Compound & Theory & Result \\
\hline
In$_{0.0625}$Ga$_{0.9375}$As$_{0.875}$P$_{0.125}$/ZnTe heterojunction on a (001) InP substrate & ML-HSE06 with spin–orbit coupling & predicted E$_g$(ZnTe) 1.9 eV \\
InAlAs (68.75% In)/In$_{0.375}$Al$_{0.625}$As$_{0.5}$Sb$_{0.5}$ heterojunction on a (001) Si$_{0.03}$Ge$_{0.97}$ substrate & ML-HSE06 with spin–orbit coupling & predicted E$_g$(In$_{0.375}$Al$_{0.625}$As$_{0.5}$Sb$_{0.5}$) 1.0 eV \\
InGaAs (37.5% In)/AlAs$_{0.3125}$P$_{0.1875}$Sb$_{0.5}$ heterojunction on a (110) In$_{0.4375}$Al$_{0.5625}$As substrate & ML-HSE06 with spin–orbit coupling & predicted E$_g$(AlAs$_{0.3125}$P$_{0.1875}$Sb$_{0.5}$) 1.4 eV \\
Al0.1875Ga0.8125As0.75P0.25/In0.125Al0.875As on In0.25Al0.75P(001) & ML-HSE06 with spin–orbit coupling & predicted E$_g$(In$_{0.125}$Al$_{0.875}$As) 1.7 eV \\
AlGaAs (81.25% Al)/In$_{0.125}$Al$_{0.125}$Ga$_{0.75}$As heterojunction on a (001) InAs$_{0.5}$P$_{0.5}$ substrate & ML-HSE06 with spin–orbit coupling & predicted E$_g$(In$_{0.125}$Al$_{0.125}$Ga$_{0.75}$As) 0.56 eV \\
Al0.9375Ga0.0625N/In0.375Al0.1875Ga0.4375N on GaN(10−10) & ML-HSE06 with spin–orbit coupling & predicted E$_g$(In$_{0.375}$Al$_{0.1875}$Ga$_{0.4375}$N) 2.3 eV \\
Cd$_{0.8125}$Mg$_{0.1875}$S$_{0.8125}$Te$_{0.1875}$/InGaSb (6.25% In) heterojunction on a (001) AlAs substrate & ML-HSE06 with spin–orbit coupling & predicted E$_g$(In$_{0.0625}$Ga$_{0.9375}$Sb) 0.49 eV \\
Si$_{0.1875}$Ge$_{0.78125}$Sn$_{0.03125}$/Ge heterojunction on a (110) GaAs substrate & ML-HSE06 with spin–orbit coupling & predicted E$_g$(Ge) 0.7 eV \\
Al$_{0.5}$Ga$_{0.5}$As$_{0.25}$Sb$_{0.75}$/In$_{0.0625}$Al$_{0.5625}$Ga$_{0.375}$As$_{0.375}$Sb$_{0.625}$ heterojunction on a (110) GaSb substrate & ML-HSE06 with spin–orbit coupling & predicted E$_g$(In$_{0.0625}$Al$_{0.5625}$Ga$_{0.375}$As$_{0.375}$Sb$_{0.625}$) 1.0 eV \\
In0.5625Ga0.4375As0.5P0.5/Zn0.5625Mg0.4375S0.25Se0.75 on GaAs(001) & ML-HSE06 with spin–orbit coupling & predicted E$_g$(Zn$_{0.5625}$Mg$_{0.4375}$S$_{0.25}$Se$_{0.75}$) 2.9 eV \\
Si0.09375Ge0.90625/Si on InP(001) & ML-HSE06 with spin–orbit coupling & predicted E$_g$(Si) 0.41 eV \\
MgS$_{0.125}$Se$_{0.0625}$Te$_{0.8125}$/Hg$_{0.5}$Cd$_{0.5}$Se$_{0.1875}$Te$_{0.8125}$ heterojunction on a (001) CdTe substrate & ML-HSE06 with spin–orbit coupling & predicted E$_g$(Hg$_{0.5}$Cd$_{0.5}$Se$_{0.1875}$Te$_{0.8125}$) 0.30 eV \\
Si$_{0.09375}$Ge$_{0.84375}$Sn$_{0.0625}$/Ge heterojunction on a (110) Si$_{0.75}$Ge$_{0.25}$ substrate & ML-HSE06 with spin–orbit coupling & predicted E$_g$(Ge) 0.45 eV \\
ZnCdSe (56.25% Zn)/Hg$_{0.3125}$Cd$_{0.5625}$Mg$_{0.125}$S heterojunction on a (001) GaAs substrate & ML-HSE06 with spin–orbit coupling & predicted E$_g$(Hg$_{0.3125}$Cd$_{0.5625}$Mg$_{0.125}$S) 1.6 eV \\
MgS0.875Te0.125/Si0.78125Ge0.1875Sn0.03125 on Si0.78125Ge0.21875(001) & ML-HSE06 with spin–orbit coupling & predicted E$_g$(Si$_{0.78125}$Ge$_{0.1875}$Sn$_{0.03125}$) 1.0 eV \\
InAlAs (56.25% In)/Al$_{0.6875}$Ga$_{0.3125}$As$_{0.6875}$Sb$_{0.3125}$ heterojunction on a (001) Hg$_{0.0625}$Cd$_{0.9375}$S substrate & ML-HSE06 with spin–orbit coupling & predicted E$_g$(Al$_{0.6875}$Ga$_{0.3125}$As$_{0.6875}$Sb$_{0.3125}$) 1.5 eV \\
SiGe (12.5% Ge)/AlAs heterojunction on a (001) Ge substrate & ML-HSE06 with spin–orbit coupling & predicted E$_g$(AlAs) 1.8 eV \\
In$_{0.125}$Al$_{0.25}$Ga$_{0.625}$Sb/In$_{0.125}$Al$_{0.875}$P$_{0.75}$Sb$_{0.25}$ heterojunction on a (001) InP substrate & ML-HSE06 with spin–orbit coupling & predicted E$_g$(In$_{0.125}$Al$_{0.875}$P$_{0.75}$Sb$_{0.25}$) 1.3 eV \\
ZnCdSe (43.75% Zn)/HgMgS (31.25% Hg) heterojunction on a (110) ZnSe substrate & ML-HSE06 with spin–orbit coupling & predicted E$_g$(Hg$_{0.3125}$Mg$_{0.6875}$S) 2.6 eV \\
In$_{0.1875}$Ga$_{0.8125}$As$_{0.75}$Sb$_{0.25}$/InGaSb (43.75% In) heterojunction on a (001) GaAs$_{0.1875}$Sb$_{0.8125}$ substrate & ML-HSE06 with spin–orbit coupling & predicted E$_g$(In$_{0.4375}$Ga$_{0.5625}$Sb) 0.34 eV \\
GaAsSb (50% Sb)/In$_{0.125}$Al$_{0.875}$As$_{0.4375}$Sb$_{0.5625}$ heterojunction on a (001) InP substrate & ML-HSE06 with spin–orbit coupling & predicted E$_g$(In$_{0.125}$Al$_{0.875}$As$_{0.4375}$Sb$_{0.5625}$) 1.4 eV \\
AlGaAs (75% Al)/GaPSb (25% Sb) heterojunction on a (110) GaAs substrate & ML-HSE06 with spin–orbit coupling & predicted E$_g$(GaP$_{0.75}$Sb$_{0.25}$) 1.5 eV \\
In$_{0.75}$Al$_{0.25}$As$_{0.875}$Sb$_{0.125}$/InAs$_{0.6875}$P$_{0.0625}$Sb$_{0.25}$ heterojunction on a (110) GaSb substrate & ML-HSE06 with spin–orbit coupling & predicted E$_g$(InAs$_{0.6875}$P$_{0.0625}$Sb$_{0.25}$) 0.12 eV \\
In$_{0.3125}$Al$_{0.5}$Ga$_{0.1875}$N/MgZnO (37.5% Mg) heterojunction on a (10−10) ZnO substrate & ML-HSE06 with spin–orbit coupling & predicted E$_g$(Mg$_{0.375}$Zn$_{0.625}$O) 3.5 eV \\
Si0.0625Ge0.9375/In0.5Al0.5P on Si(110) & ML-HSE06 with spin–orbit coupling & predicted E$_g$(In$_{0.5}$Al$_{0.5}$P) 1.4 eV \\
In$_{0.25}$Al$_{0.75}$As$_{0.9375}$P$_{0.0625}$/AlAs heterojunction on a (001) GaP$_{0.5}$Sb$_{0.5}$ substrate & ML-HSE06 with spin–orbit coupling & predicted E$_g$(AlAs) 1.8 eV \\
CdTe/In0.5Al0.5Sb on CdS0.1875Te0.8125(001) & ML-HSE06 with spin–orbit coupling & predicted E$_g$(In$_{0.5}$Al$_{0.5}$Sb) 1.0 eV \\
Ge/Cd0.25Mg0.75S on GaAs(001) & ML-HSE06 with spin–orbit coupling & predicted E$_g$(Cd$_{0.25}$Mg$_{0.75}$S) 3.7 eV \\
GaAsSb (31.25% Sb)/In$_{0.1875}$Al$_{0.25}$Ga$_{0.5625}$As$_{0.3125}$Sb$_{0.6875}$ heterojunction on a (001) In$_{0.82}$Al$_{0.18}$As substrate & ML-HSE06 with spin–orbit coupling & predicted E$_g$(In$_{0.1875}$Al$_{0.25}$Ga$_{0.5625}$As$_{0.3125}$Sb$_{0.6875}$) 0.8 eV \\
Al$_{0.3125}$Ga$_{0.6875}$As$_{0.9375}$P$_{0.0625}$/AlInSb (81.25% Al) heterojunction on a (001) InP substrate & ML-HSE06 with spin–orbit coupling & predicted E$_g$(Al$_{0.8125}$In$_{0.1875}$Sb) 0.9 eV \\
Zn0.625Cd0.375S/In0.1875Ga0.8125As on Si(110) & ML-HSE06 with spin–orbit coupling & predicted E$_g$(In$_{0.1875}$Ga$_{0.8125}$As) 0.7 eV \\
CdSSe (68.75% Se)/InGaSb (50% In) heterojunction on a (110) Zn$_{0.0625}$Cd$_{0.9375}$Te substrate & ML-HSE06 with spin–orbit coupling & predicted E$_g$(In$_{0.5}$Ga$_{0.5}$Sb) 0.15 eV \\